ML-r2SCAN predicts that the (01$\bar{1}$2) face of rhombohedral gadolinium metaborate (GdB$_{3}$O$_{6}$) [R$\bar{3}$c, no. 167] has an ionisation energy of 7.22 eV.
ML-r2SCAN gives amorphous Al$_{0.52}$In$_{0.48}$O$_{1.5}$ (remark: a learned potential made the glass) a static dielectric constant ε$_{0}$ of 12.1.
ML-r2SCAN gives the Ba–C antisite pair in hexagonal Ba1 C3 Si1 [P6$_{3}$/mmc, no. 194] (charge: 0) a formation energy of a pair of neighbouring anti-site defects of 8.65 eV.
ML-r²SCAN+rVV10 predicts that Te2BrCl [C2/m] has a m$_{e}$* of 0.30 m₀.
ML-HSE06 predicts that triclinic F3 Mg1 Na1 O6 Sr6 [P$\bar{1}$, no. 2] has a predicted electronic band gap of 4.91 eV.
ML-r2SCAN gives crystalline Nb$_{3}$TiN$_{4}$/a-Al$_{2}$O$_{3}$ (remark: a learned potential made the glass; this method failed a lab check) an effective gate work function φ$_{m}$,eff of 3.77 eV.
ML-r²SCAN+rVV10 gives Cu3Au(111) on N-ended Ta2N(−12−11) (ε-Fe2N structure) (remark: this method failed a lab check) a work of interfacial separation per unit area of 2.74 J m⁻².
ML-r2SCAN predicts that the (001) face of monoclinic Au1 Ca7 O16 Sr8 [C2/m, no. 12] has a surface energy σ of 0.79 J m⁻².